We used a machine-learned model to estimate what the named method would give for every value below; these are not calculations or measurements. Some random noise has been added.

The surrogate r2SCAN value of the best-site segregation energy for the Ta interstitial at the interface of Al (fcc) on Si(110) (remark: an idealized interface) is -2.5 eV.
We report the surrogate r2SCAN interfacial segregation energy (energy at the preferred interface site, taking the semiconductor interior as zero) for a substitutional Mg atom at the buried interface of amorphous Ga2O3-covered Ge(001) (remark: an idealized interface; a learned potential made the glass) as -2.8 eV.
The bulk-to-interface segregation energy for the Na interstitial in the interfacial region of V3Ge/Si(111) (remark: an idealized interface), according to surrogate r2SCAN, is -0.9 eV.
For Ta5Si3 on Si(111) with a single Pt interstitial at the interface (remark: an idealized interface), the interface segregation energy (referenced to the dopant inside the semiconductor, negative if the best interface site attracts it) expected from surrogate r2SCAN is -2.6 eV.
The dopant segregation energy (best interface site relative to the semiconductor interior, negative if the interface is preferred) obtained with surrogate r2SCAN for the Mo interstitial placed at the LaGe-on-Si(001) interface (remark: an idealized interface) is -1.5 eV.
When a single B interstitial at the interface of Si(001) with an overlayer of amorphous HfSiO4 (remark: an idealized interface; a learned potential made the glass) is treated with surrogate r2SCAN, the dopant segregation energy (positive if the dopant prefers the semiconductor interior to every interface site) is -0.9 eV.
The surrogate r2SCAN result for the segregation energy (minimum dopant energy over interface sites minus its energy within the semiconductor) of the N_Si substitutional defect at the interface between HfSi (FeB type) and SiGe(110) (remark: an idealized interface) is -3.00 eV.
Our surrogate r2SCAN estimate of the interfacial dopant segregation energy for a substitutional Ga atom at an interface site in the NiGe/Ge(001) stack (remark: an idealized interface) is -0.4 eV.
Surrogate r2SCAN puts the best-site segregation energy (interface minus semiconductor interior) for the Ni interstitial in the interfacial region of Ba/Si(001) (remark: an idealized interface) at about -1.0 eV.
Surrogate r2SCAN predicts the interfacial dopant segregation energy for Te at a site normally held by Si at an interface site in the PdSi (MnP type)/SiGe(110) stack (remark: an idealized interface) to be -1.92 eV.
In the case of the W/Si(110) heterointerface hosting a single Cl interstitial (remark: an idealized interface), the interfacial segregation energy (energy at the preferred interface site, taking the semiconductor interior as zero) from surrogate r2SCAN is about -2.1 eV.
Going by surrogate r2SCAN, the dopant segregation energy for the Nb interstitial at the boundary between Si(001) and a film of BaGe (remark: an idealized interface) should be -0.9 eV.
According to surrogate r2SCAN, the dopant segregation energy for an interface between Ca5Ge3 and Ge(001) containing Fe at an interstitial site (remark: an idealized interface) equals -1.20 eV.
Surrogate r2SCAN puts the interface segregation energy (lowest-energy interface site minus semiconductor bulk site) for the As_Si substitutional defect at the boundary between Si(001) and a film of Ba (remark: an idealized interface) at -0.9 eV.
The surrogate r2SCAN number for the interfacial dopant segregation energy of one Mo atom in an interstitial position located at the Si(001)/Sn boundary (remark: an idealized interface) is about -0.9 eV.
Note on the ErSb/SiGe(110) interface with the S-on-Si substitution (remark: an idealized interface): interface segregation energy (referenced to the dopant inside the semiconductor, negative if the best interface site attracts it) with surrogate r2SCAN is -3.25 eV.
Going by surrogate r2SCAN, the bulk-to-interface segregation energy for an extra Au atom between lattice sites at an interface site in the Nb5Si3/SiGe(001) stack (remark: an idealized interface) should be -3.0 eV.
